Surrogate-model predictions

Calculations on diffusion of interstitial Cr in SiC [No. 216] (3C, q=0) with ML-predicted HSE06 yield a migration barrier of 3.27 eV. Calculations on a Si dopant on a N site neighboring a F dopant on a N site in h-BN with estimated HSE06 (remark: shallow levels aren't counted) yield a (+2/+1) double donor level above the valence band of 0.78 eV. With ML-r²SCAN, we obtain for O migration by the vacancy mechanism in Ta [Im-3m] (bcc, on Ta's site, paired with a vacancy of Ta) a migration barrier of 1.04 eV. Calculations on a Ti dopant on a Hf site neighboring a Na dopant on a Hf site in monoclinic HfO2 [No. 14] with estimated HSE06 yield a pairing energy (positive if bound) for Na(Hf)^-3 + Ti(Hf)^-1 -> (Na(Hf)-Ti(Hf))^-4 of -0.48 eV. Calculations on interstitial Si neighboring a Ge dopant on a Si site in quartz (SiO2) [No. 154] with estimated HSE06 yield a pairing energy (positive if bound) for Ge(Si)^0 + Si(i)^0 -> (Ge(Si)-Si(i))^0 of 1.5 eV. Calculations on a W dopant on a Sn site neighboring a Ba dopant on a Sn site in rutile SnO2 [No. 136] with ML-HSE06 (remark: shallow levels aren't counted) yield a (+2/+1) double donor level above the valence band of 0.28 eV. With ML-estimated HSE06, we obtain for a Cr interstitial neighboring a substitutional In impurity in diamond-cubic Ge [No. 227] (remark: shallow levels aren't counted) a (+1/0) donor level above the valence band of 0.41 eV. With ML-predicted HSE06, we obtain for a zirconium–oxygen divacancy in monoclinic ZrO2 [No. 14] a pairing energy (positive if bound) for Fermi level at the host's own trapped hole's level of 1.03 eV.